# Predictions of a model fitted to DFT for possibly hypothetical materials

[ML-r2SCAN+rVV10 with HSE06 band edges] V(110) bonded to Y₂Si₂O₇(110): Schottky barrier to the conduction band = 1.69 eV
[ML-HSE06] La2ZnSn2 [C2/m]: predicted band-gap energy = 0.00 eV
[ML-DD-r2SCANH with spin-orbit coupling] MoSn₂O₇ [P2₁/c, #14]: predicted band-gap energy = 3.92 eV
[ML-r2SCAN] Mg₈La₈Ge₃N₂₁ [P3̄1c, #163]: formation energy per atom = -0.99 eV/atom
[ML-r2SCAN with HSE06 band edges] ScAs/Ge(100) stack (remark: this method failed a lab check): Schottky barrier to the conduction band = 0.34 eV
[ML-r2SCAN] SnIn₃Pt₄La₂ [Cmmm, #65]: Drude plasma energy ħΩ_p = 4.09 eV
[ML-HSE06] RuNbSb(100) surface [F4̄3m, #216], from the bulk band edges: ionisation energy = 4.37 eV
[ML-r2SCAN+rVV10] amorphous Si13As87 (remark: a learned potential made the glass): formation energy per atom = 0.04 eV/atom
[ML-r2SCAN+rVV10 with HSE06 band edges] single-layer SnSe₂ on a Fe(110) electrode (remark: this method failed a lab check): Schottky barrier to the conduction band = 0.38 eV
[ML-r2SCAN+rVV10] C24H28O11S2 [C2]: formation energy per atom = -0.33 eV/atom
[ML-r2SCAN+rVV10] rhombohedral Sb(011̄5) deposited on cubic SrTiO₃(100) (remark: this method failed a lab check): interfacial work of separation = 0.40 J/m2
[ML-r2SCAN+rVV10] FePSe₃ [C2/m, #12]: effective mass of holes = 3.9 m_e
[ML-r2SCAN] PdGe [C222₁, #20]: formation energy per atom = -0.35 eV/atom
[ML-r2SCAN+rVV10] fcc Cu(100) deposited on rhombohedral B₆P(011̄2) (remark: this method failed a lab check): interfacial work of separation = 2.94 J/m2
[ML-RPBE] InPdLa(101) surface [Pnma, #62]: energy of hydrogen adsorption with the revised Perdew–Burke–Ernzerhof (RPBE) functional = -0.37 eV
[ML-r2SCAN+rVV10] Y₂BaTe₃ [Immm, #71]: formation energy per atom = -1.70 eV/atom
[ML-r2SCAN] crystalline Ti3AlC4 on amorphous Al2O3 with 7 O/nm² between them (remark: a learned potential made the glass; this method failed a lab check): effective metal work function = 4.38 eV
[ML-r2SCAN] crystalline Sn3WC4 on amorphous Al2O3 with 2 O/nm² between them (remark: a learned potential made the glass; this method failed a lab check): effective metal work function = 4.26 eV
[ML-r2SCAN+rVV10 with HSE06 band edges] single-layer GaTe on a NiSi₂(110) electrode (remark: this method failed a lab check): Schottky barrier to the conduction band = 0.86 eV
[ML-r2SCAN] CuPtSr₂ [Amm2, #38]: bulk modulus K = 43.4 GPa
[ML-r2SCAN] LiCsSe(001) surface [P4/nmm, #129]: E_surf = 0.08 J/m2
[ML-r2SCAN] Ta₂AgLi₅Te₈ [I4̄m2, #119]: shear modulus of elasticity = 4.22 GPa
[ML-r2SCAN+rVV10] single-layer SnSe₂ on a Ti(112̄0) electrode: work per unit area to rigidly separate the interface = 7.44 J/m2
[ML-HSE06] CuTlBaGeS₄ [C2, #5]: predicted band-gap energy = 2.28 eV